Machine-learning estimates, not calculations

Compound & Symmetry & Case & Functional & Remark & Result \\
\hline
2H-aluminium nitride & - & chlorine-calcium pair (ClN–CaAl) & surrogate HSE06 & - & binding energy (positive if they attract) (between neutral defects) 4.72 eV \\
bixbyite In2O3 & Ia-3 & Sb on In's site next to Te on O's site & ML-predicted HSE06 & - & binding energy (positive if they attract) (between neutral defects) 0.16 eV \\
CaF2 & Fm-3m & C on Ca's site next to C on F's site & ML-estimated HSE06 & - & binding energy (positive if they attract) (C_Ca(0) + C_F(-2) → C_Ca–C_F(-2)) 4.59 eV \\
theta-aluminum(III) oxide & - & chromium-hafnium pair (Crᵢ–Hf_{Al}) & estimated HSE06 & - & binding energy (positive if they attract) (Hf_Al(+1) + Cr_i(0) → Hf_Al–Cr_i(+1)) 0.72 eV \\
ZB gallium monoarsenide & - & yttrium-tungsten pair (YGa–WGa) & surrogate HSE06 & - & binding energy (positive if they attract) (between neutral defects) 0.13 eV \\
cassiterite (tin(IV) oxide) & - & manganese-antimony pair (Mnᵢ–Sb_{Sn}) & estimated HSE06 & shallow levels aren't counted & transition level above valence band (+2/+1) 2.3 eV \\
zincblende aluminium arsenide & - & lithium-carbon pair (Liᵢ–C_{As}) & ML-estimated HSE06 & - & binding energy (positive if they attract) (between neutral defects) 2.52 eV \\
indium gallium zinc oxide & No. 10 & vacancy-sodium pair (VIn–NaGa), ordered alloy structure & ML-estimated HSE06 & - & binding energy (positive if they attract) (Na_Ga(-2) + v_In(-2) → Na_Ga–v_In(-4)) -0.72 eV \\
baddeleyite-type hafnium(IV) oxide & - & manganese-scandium pair (Mnᵢ–Sc_{Hf}) & estimated HSE06 & shallow levels aren't counted & transition level above valence band (-1/-2) 4.7 eV \\
α-quartz silicon(IV) oxide & No. 154 & hafnium-copper pair (HfSi–CuSi) & surrogate HSE06 & - & binding energy (positive if they attract) (Cu_Si(-3) + Hf_Si(0) → Cu_Si–Hf_Si(-3)) 0.4 eV \\
hexagonal gallium mononitride & - & lanthanum-carbon pair (LaGa–CN) & ML-predicted HSE06 & shallow levels aren't counted & transition level above valence band (0/-1) 1.55 eV \\
gallium(III) antimonide & No. 216 & interstitial argon diffusion, zinc-blende, neutral charge state & estimated r²SCAN & - & migration barrier 0.98 eV \\
antiferrodistortive strontium titanium trioxide & - & vanadium in an interstitial position next to a niobium-on-strontium substitution & surrogate HSE06 & - & binding energy (positive if they attract) (between neutral defects) 0.82 eV \\
diamond cubic Si & Fd-3m & Pd on Si's site next to interstitial Fe & ML-estimated HSE06 & shallow levels aren't counted & transition level above valence band (0/-1) 0.95 eV \\
m-zirconium(IV) oxide & - & scandium-copper pair (ScZr–CuZr) & ML-HSE06 & shallow levels aren't counted & transition level above valence band (-2/-3) 2.2 eV \\
gallium monophosphide & No. 216 & interstitial beryllium diffusion, zinc-blende, 2+ charge state & ML-predicted r²SCAN & - & migration barrier 0.79 eV \\
beta-gallium sesquioxide & - & copper-vacancy pair (Cuᵢ–V_{O}) & ML-predicted HSE06 & shallow levels aren't counted & transition level above valence band (+1/-1) 4.13 eV \\
ordered Hf₀.₅Zr₀.₅O₂ & No. 7 & chromium-arsenic pair (Crᵢ–As_{Zr}), ordered alloy structure & surrogate HSE06 & - & binding energy (positive if they attract) (As_Zr(+1) + Cr_i(+3) → As_Zr–Cr_i(+4)) 0.28 eV \\
rocksalt magnesium monoxide & - & manganese-vacancy pair (Mnᵢ–V_{O}) & surrogate HSE06 & - & binding energy (positive if they attract) (Fermi level at the valence band's top) -2.74 eV \\
Y3Al5O12 & Ia-3d & Zr migration by the interstitial mechanism, garnet, charge +2 & surrogate r²SCAN & - & migration barrier 1.41 eV \\
C & Fd-3m & Li on C's site next to Mg on C's site & estimated HSE06 & - & binding energy (positive if they attract) (Li_C(-1) + Mg_C(0) → Li_C–Mg_C(-1)) 7.85 eV \\
indium monophosphide & No. 216 & interstitial titanium diffusion, zinc-blende, 1+ charge state & ML-predicted r²SCAN & - & migration barrier 1.33 eV \\
boron monoarsenide & No. 216 & diffusion of boron-site rhenium via boron vacancies, zinc-blende, 2+ charge state & ML-r²SCAN & - & migration barrier 3.68 eV \\
h-boron nitride & - & fluorine-boron pair (FN–BN) & ML-estimated HSE06 & shallow levels aren't counted & transition level below conduction band (-1/-2) 0.68 eV \\